Surrogate-model predictions

When interstitial Co atoms [0] in Al2O3 (R-3c) (corundum) is calculated with ML-predicted r2SCAN, the energy barrier for diffusion (excluding formation) is 1.7 eV.
We ran ML-predicted HSE06 on a vacant Si site beside Pt in place of one Si atom in 4H-SiC (P63mc) and found that its binding energy (positive if they attract) (Pt_Si(0) + v_Si(0) → Pt_Si–v_Si(0)) is 1.04 eV.
When the nearest-neighbour pair of the V_Sn defect and one Cu atom in an interstitial position in rutile SnO2 is calculated with estimated HSE06 (remark: shallow levels aren't counted), the position of the +2/+1 level above the VBM is 0.55 eV.
When C on N's site next to Sn on Al's site in wurtzite AlN is calculated with ML-HSE06, the E_B (neutral) is 4.42 eV.
When the Pd interstitial in charge state +2 in bixbyite Sc2O3 is calculated with surrogate HSE06, the migration barrier is 1.87 eV.
We ran ML-estimated HSE06 on Sr substituting for Hf directly beside K occupying one Hf site in monoclinic HfO2 (P21/c) (remark: shallow levels aren't counted) and found that its ε(-1/-3) − E_V is 1.74 eV.
We ran ML-predicted HSE06 on a complex of Se at a site normally held by S and substitutional As on the W site at nearest-neighbour separation in 2H-WS2 and found that its association energy for As_W(-1) + Se_S(0) → As_W–Se_S(-1) is -0.02 eV.
We ran ML-predicted HSE06 on Be on Zn's site next to Ca on In's site in InGaZnO4 (P2/m) (an ordered alloy) (remark: shallow levels aren't counted) and found that its ε(0/-1) − E_V is 0.73 eV.
We ran ML-predicted HSE06 on S_i in charge state +2 in orthorhombic Si2N2O and found that its migration barrier is 1.02 eV.
We ran ML-predicted HSE06 on the Hf_Ga-Ni_i pair in β-Ga2O3 (C2/m) and found that its binding energy (positive if they attract) (Hf_Ga(+1) + Ni_i(0) → Hf_Ga–Ni_i(+1)) is 0.05 eV.
When an extra, interstitial Li atom beside substitutional C on the Zn sublattice in wurtzite ZnO is calculated with surrogate HSE06, the binding energy (positive if they attract) (C_Zn(+2) + Li_i(+1) → C_Zn–Li_i(+3)) is -0.29 eV.
We ran ML-HSE06 on a single Mg atom replacing Si next to Zn on the Si sublattice in silicon and found that its pair binding energy at total charge 0 is 1.91 eV.
We ran ML-estimated HSE06 on a nearest-neighbor pair of an extra, interstitial Be atom and substitutional Sc on the Si sublattice in α-quartz SiO2 and found that its binding energy, neutral complex from neutral partners is 4.54 eV.
When B_Cd + V_Cd complex with charge -1 in CdTe (zinc-blende) is calculated with ML-estimated r2SCAN, the hopping barrier for long-range diffusion is 2 eV.
When the Lu_In substitutional defect and Al at a site normally held by In on neighbouring sites in CuAu-type InGaAs2 (an ordered alloy) is calculated with ML-predicted HSE06, the fixed-charge binding energy (q = 0) is -0.03 eV.
We ran surrogate HSE06 on a nearest-neighbor pair of oxygen substituting for phosphorus and beryllium on the gallium site in zinc-blende GaP (remark: shallow levels aren't counted) and found that its ε(0/-2) referenced to the valence band edge is 1.87 eV.
We ran ML-predicted HSE06 on the B_Ga-B_Ga complex in wurtzite GaN (P63mc) (remark: shallow levels aren't counted) and found that its +1/0 level, VBM-referenced is 0.6 eV.
When La on Zr's site next to interstitial Fe in Hf0.5Zr0.5O2 in hafnia's polar orthorhombic form, with Hf and Zr in alternate (001) planes is calculated with estimated HSE06, the charge-conserving binding energy for La_Zr(-1) + Fe_i(-2) → La_Zr–Fe_i(-3) is 0.21 eV.
When a complex of Be on the Ti sublattice and one Ca atom in place of a host Ti atom at nearest-neighbour separation in rutile (TiO2) is calculated with surrogate HSE06, the binding energy (positive if they attract) (Be_Ti(0) + Ca_Ti(-2) → Be_Ti–Ca_Ti(-2)) is 0.82 eV.
We ran surrogate HSE06 on the Si_O-Cr_i pair in monoclinic ZrO2 (remark: shallow levels aren't counted) and found that its transition level above valence band (0/-1) is 3.58 eV.
We ran ML-HSE06 on the Cl_O–V_O complex in the +1 charge state in ZrSiO4 (I41/amd) (zircon-type) and found that its diffusion barrier is 4.3 eV.
When an O atom at an interstitial site beside Se replacing an O atom in hexagonal La2O3 (P-3m1) is calculated with ML-estimated HSE06 (remark: shallow levels aren't counted), the position of the +4/+2 level above the VBM is 1.23 eV.
We ran ML-r2SCAN on the interstitial Mn atom carrying total charge +3 in zinc-blende ZnTe and found that its rate-limiting migration barrier is 0.8 eV.
We ran surrogate HSE06 on Fe on Al's site next to Zn on La's site in rhombohedral LaAlO3 (R-3c) and found that its pair binding energy (Fe_Al(+1) + Zn_La(-1) → Fe_Al–Zn_La(0)) is 0.51 eV.
We ran ML-estimated r2SCAN on arsenic migration by the vacancy mechanism in Y3Al5O12 (Ia-3d) (garnet, on O's site, paired with a vacancy of O, charge +1) and found that its diffusion barrier is 2.21 eV.
We ran surrogate HSE06 on O on N's site next to Zr on Si's site in β-Si3N4 and found that its complex binding energy, O_N(+1) + Zr_Si(0) → O_N–Zr_Si(+1) is 0.71 eV.
When Hf on Ga's site next to W on Ga's site in zinc-blende GaAs is calculated with ML-estimated HSE06, the binding energy (positive if they attract) (Hf_Ga(+1) + W_Ga(0) → Hf_Ga–W_Ga(+1)) is 0.17 eV.
We ran ML-predicted HSE06 on the Sc_Si-Sr_Si complex in zircon-type HfSiO4 and found that its charge-neutral pair binding energy is 0.94 eV.
When a nearest-neighbor pair of a sulfur atom occupying an oxygen site and substitutional sodium on the germanium sublattice in rutile GeO2 is calculated with ML-predicted HSE06, the binding energy at E_F = the valence band's top is 5.62 eV.
We ran ML-HSE06 on the Mg_In-Nb_In pair in zinc-blende InP (remark: shallow levels aren't counted) and found that its energy of the 0/-1 transition above the valence band top is 1.3 eV.